Crystal & Symmetry & Method & Transport spin polarization P_t [%] \\
\hline
Cu₂MnSe₄ & #74 & ML-r2SCAN meta-GGA & 39 \\
Ge₁₁Co₄Ga₉ & #65 & ML-r2SCAN meta-GGA & 9 \\